formula, symmetry, case, theory, remark, result
SrLa2O4, Fd-3m, Y(La), ML-HSE, further charges may be stable, (+1/0) donor level below the conduction band 4.49 eV
La2MnSb2, P63mc, -, ML-r²SCAN+rVV10, -, universal anisotropy factor AU 0.238
Sc3Ni4Sn2Si2, Immm, -, ML-r²SCAN, -, L* 75.8
LiAlCl4, Pna21, -, ML-r²SCAN+rVV10, -, highest lattice vibrational frequency 554 cm⁻¹
SmOBr, P4/nmm, -, ML-r²SCAN, -, largest gap in the phonon spectrum 95 cm⁻¹
Au4In, Imma, -, ML-r²SCAN, -, universal anisotropy factor AU 2.12
Sc15Mn8Al4Au3, Cmcm, -, ML-r²SCAN, -, density of states at the Fermi level 0.74 per eV per atom
Pt6ZnSi4, P42/mnm, -, ML-r²SCAN, -, hyperbolic spectral bandwidth Δ(ħω) 0.000 eV